Within an ML model of the study of adsorption in HSE06 (starting from r2SCAN's structures), a (0001) slab of Er1 Ge2 Ni3 (space group P6_3/mmc) is found to have a HSE06 adsorption energy of H of -0.94 eV.
A (101) slab of Ga4 Mn1 Ti2 (space group I4/mmm) was studied in ML-RPBE, where its RPBE ΔE_ads(*H) equals -0.24 eV.